Machine-learning estimates, not calculations

| Crystal | Symmetry | System | Theory | Remark | Result |
|---|---|---|---|---|---|
| cubic boron nitride | - | Li–Si complex (LiB–SiB) | ML-predicted HSE06 | shallow levels aren't counted | E(0/-) - E_VBM 1.19 eV |
| diamond-cubic germanium | - | Ag substitutional adjacent to an interstitial vanadium atom | surrogate HSE06 | shallow levels aren't counted | E(+/0) - E_VBM 0.17 eV |
| wurtzite zinc oxide | #186 | Al–Ni complex (Al_Zn–Ni_i) | ML-predicted HSE06 | shallow levels aren't counted | E(2+/+) - E_VBM 1.67 eV |
| HZO (HfZrO4) | #7 | S–Si complex (SO–SiZr), ordered alloy structure | ML-predicted HSE06 | shallow levels aren't counted | E(0/-) - E_VBM 5.55 eV |
| hexagonal lanthanum oxide | #164 | Hf–N complex (Hf_La–N_i) | ML-estimated HSE06 | shallow levels aren't counted | E(4+/3+) - E_VBM 1.35 eV |
| 2H-aluminum nitride | - | Ca-for-Al substitution adjacent to an interstitial vanadium atom | ML-estimated HSE06 | shallow levels aren't counted | E(0/-) - E_VBM 4.71 eV |
| alpha-quartz SiO2 | P3221 | F on O's site next to interstitial O | ML-predicted HSE06 | shallow levels aren't counted | E(+/0) - E_VBM 1.49 eV |
| monoclinic HfO2 | P21/c | Ba on Hf's site next to Se on O's site | surrogate HSE06 | shallow levels aren't counted | E(4+/2+) - E_VBM 1.37 eV |
| wurtzite beryllium oxide | - | Ga–H complex (Ga_O–H_i) | estimated HSE06 | shallow levels aren't counted | E(0/-) - E_VBM 5.84 eV |
| cubic yttrium oxide | - | Cu–H complex (Cu_Y–H_i) | surrogate HSE06 | shallow levels aren't counted | E(2+/+) - E_VBM 0.35 eV |
| 4H-SiC | P63mc | interstitial Li next to interstitial O | ML-HSE06 | shallow levels aren't counted | E(+/-) - E_VBM 2.14 eV |
| wurtzite GaN | P63mc | Be on Ga's site next to interstitial N | ML-predicted HSE06 | shallow levels aren't counted | E(0/-) - E_VBM 2.65 eV |
| hafnon (hafnium silicate) | - | Zr–vacancy complex (ZrSi–VSi) | ML-HSE06 | shallow levels aren't counted | E(+/0) - E_VBM 0.84 eV |
| zinc-blende gallium arsenide | - | C–Si complex (CGa–SiGa) | surrogate HSE06 | shallow levels aren't counted | E(2+/0) - E_VBM 0.94 eV |
| 2H-tungsten disulfide | - | Be–Nb complex (BeW–NbW) | ML-HSE06 | shallow levels aren't counted | E(-/2-) - E_VBM 0.81 eV |
| InGaZnO4 | P2/m | Be on Ga's site next to Zn on Ga's site, an ordered alloy | estimated HSE06 | shallow levels aren't counted | E(0/-) - E_VBM 0.87 eV |
| zinc-blende InP | F-43m | P on In's site next to interstitial Fe | ML-HSE06 | shallow levels aren't counted | E(+/0) - E_VBM 0.99 eV |
| B3 aluminum arsenide | - | As–Cl complex (As_i–Cl_i) | ML-estimated HSE06 | shallow levels aren't counted | E(0/2-) - E_VBM 1.74 eV |
| cubic BAs | F-43m | Ga on As's site next to interstitial Cl | ML-HSE06 | shallow levels aren't counted | E(0/-) - E_VBM 0.76 eV |
| theta-alumina | - | As–Hf complex (AsO–HfAl) | ML-estimated HSE06 | shallow levels aren't counted | E(4+/3+) - E_VBM 0.52 eV |
| monoclinic gallium oxide | - | Na–Li complex (Na_Ga–Li_i) | ML-estimated HSE06 | shallow levels aren't counted | E(+/0) - E_VBM 0.83 eV |
| CuAu-I ordered InGaAs2 | #115 | Nb–Zr complex (NbIn–ZrIn), ordered alloy structure | estimated HSE06 | shallow levels aren't counted | E(3+/+) - E_VBM 0.02 eV |
| cuprite cuprous oxide | - | Sc–Sn complex (ScCu–SnCu) | surrogate HSE06 | shallow levels aren't counted | E(3+/2+) - E_VBM 0.44 eV |
| rutile tin dioxide | - | C–vacancy complex (CO–VO) | ML-HSE06 | shallow levels aren't counted | E(8+/6+) - E_VBM 0.34 eV |
| monoclinic ZrO2 | P21/c | Mg on Zr's site next to interstitial Zr | ML-predicted HSE06 | shallow levels aren't counted | E(0/-) - E_VBM 4.82 eV |
| rhombohedral lanthanum aluminate | #167 | Si–Ni complex (Si_O–Ni_i) | estimated HSE06 | shallow levels aren't counted | E(4+/3+) - E_VBM 2.15 eV |
| diamond cubic Si | Fd-3m | N on Si's site next to interstitial Mn | ML-HSE06 | shallow levels aren't counted | E(+/0) - E_VBM 0.54 eV |
| sinoite (disilicon dinitride oxide) | - | Sb–Mn complex (Sb_Si–Mn_i) | estimated HSE06 | shallow levels aren't counted | E(2+/+) - E_VBM 2.28 eV |
| calcium fluoride (CaF2) | #225 | As–Ta complex (AsF–TaCa) | surrogate HSE06 | shallow levels aren't counted | E(2+/+) - E_VBM 4.17 eV |
| cubic zinc sulfide | - | Sc–vacancy complex (ScZn–VS) | ML-HSE06 | shallow levels aren't counted | E(3+/+) - E_VBM 0.9 eV |